Machine-learning estimates, not calculations

formula; space group; system; functional; result
wurtzite AlN; P6_3mc; defect pair of an interstitial Ni atom and a B substitutional on Al; ML-estimated DFT-HSE06; binding energy for neutral defects (positive means attraction) 0.73 eV
4H-SiC; P6_3mc; defect pair of an interstitial Na atom and a Ni substitutional on C; surrogate DFT-HSE06; binding energy for Ni_C^{•} + Na_i^{•} → (Ni_C–Na_i)^{••} (positive means attraction) 0.03 eV
beta-Ga2O3; -; defect pair of a Se substitutional on O and an Ag substitutional on Ga; ML-DFT-HSE06; binding energy for Ag_Ga^{×} + Se_O^{×} → (Ag_Ga–Se_O)^{×} (positive means attraction) 1.96 eV
ferroelectric orthorhombic HfO2; -; defect pair of an interstitial K atom and a Sc substitutional on Hf; surrogate DFT-HSE06; binding energy for neutral defects (positive means attraction) 5.54 eV
beta-Si3N4; P63/m; Sn on Si's site next to Ti on Si's site; ML-DFT-HSE06; binding energy for Sn_Si′′ + Ti_Si^{×} → (Sn_Si–Ti_Si)′′ (positive means attraction) 0.45 eV
monoclinic ZrO2; P21/c; Sc on Zr's site next to Sn on Zr's site; ML-predicted DFT-HSE06; binding energy for Sc_Zr^{•} + Sn_Zr^{×} → (Sc_Zr–Sn_Zr)^{•} (positive means attraction) 0.18 eV
rutile GeO2; P4_2/mnm; defect pair of a W substitutional on Ge and an As substitutional on O; surrogate DFT-HSE06; binding energy for neutral defects (positive means attraction) 2.02 eV
c-BN; -; defect pair of an interstitial Be atom and an O substitutional on N; surrogate DFT-HSE06; binding energy for O_N^{×} + Be_i^{×} → (O_N–Be_i)^{×} (positive means attraction) 1.46 eV
cubic diamond (C); -; defect pair of substitutional P and substitutional In; estimated DFT-HSE06; binding energy for Fermi energy at the valence band edge (positive means attraction) -1.01 eV
diamond-cubic Ge; Fd-3m; Sn on Ge's site next to interstitial N; ML-estimated DFT-HSE06; binding energy for Sn_Ge^{×} + N_i′ → (Sn_Ge–N_i)′ (positive means attraction) 0.08 eV
InGaZnO4; P2/m; defect pair of an interstitial N atom and an Y substitutional on In, an ordered alloy; ML-estimated DFT-HSE06; binding energy for Fermi energy at the conduction band edge (positive means attraction) 0.42 eV
ordered Hf0.5Zr0.5O2; Pc; defect pair of an interstitial Li atom and a Re substitutional on Hf, an ordered alloy; ML-predicted DFT-HSE06; binding energy for Re_Hf′′′ + Li_i′ → (Re_Hf–Li_i)′′′′ (positive means attraction) 0.97 eV
wurtzite GaN; P63mc; Be on Ga's site next to interstitial Fe; ML-DFT-HSE06; binding energy for Fermi energy at mid-gap (positive means attraction) 1.36 eV
wurtzite ZnO; P63mc; Te on O's site next to Zr on Zn's site; estimated DFT-HSE06; binding energy for Fermi energy at mid-gap (positive means attraction) 0.02 eV
alpha-Al2O3; R-3c; defect pair of a Zn substitutional on Al and a Be substitutional on Al; estimated DFT-HSE06; binding energy for Fermi energy at the conduction band edge (positive means attraction) -0.41 eV
ZB GaAs; -; defect pair of an O substitutional on As and a Ge substitutional on Ga; surrogate DFT-HSE06; binding energy for Ge_Ga^{•} + O_As′ → (Ge_Ga–O_As)^{×} (positive means attraction) 1 eV
2H-MoS2; P63/mmc; Be on Mo's site next to W on Mo's site; ML-estimated DFT-HSE06; binding energy for Fermi energy at mid-gap (positive means attraction) -0.1 eV
bromellite (BeO); -; defect pair of an interstitial Cr atom and an Y substitutional on Be; estimated DFT-HSE06; binding energy for Y_Be^{•} + Cr_i^{••} → (Y_Be–Cr_i)^{•••} (positive means attraction) -1.21 eV
cubic InP; F-43m; defect pair of an In monovacancy and an As substitutional on In; ML-DFT-HSE06; binding energy for neutral defects (positive means attraction) 1.66 eV
diamond cubic Si; Fd-3m; defect pair of a Si interstitial and substitutional Pt; ML-estimated DFT-HSE06; binding energy for Pt_Si^{×} + Si_i^{×} → (Pt_Si–Si_i)^{×} (positive means attraction) 2.51 eV
α-quartz SiO2; -; defect pair of an interstitial K atom and a Cd substitutional on Si; ML-predicted DFT-HSE06; binding energy for neutral defects (positive means attraction) 7.45 eV
bixbyite Y2O3; -; defect pair of a Hf substitutional on Y and a C substitutional on O; ML-predicted DFT-HSE06; binding energy for C_O^{•} + Hf_Y^{•} → (C_O–Hf_Y)^{••} (positive means attraction) 0.33 eV
2H-WSe2; P6_3/mmc; defect pair of an interstitial Mn atom and an O substitutional on Se; ML-predicted DFT-HSE06; binding energy for Fermi energy at the conduction band edge (positive means attraction) 0.16 eV
zinc-blende AlAs; F-43m; N on As's site next to a vacancy of As; ML-estimated DFT-HSE06; binding energy for Fermi energy at the conduction band edge (positive means attraction) 0.29 eV